At the ML-r2SCAN meta-GGA level, rhombohedral HgAl₄As₄Se [#160] (T/K = 300) shows a lattice thermal conductivity without isotope scattering of 5.7 W m⁻¹ K⁻¹.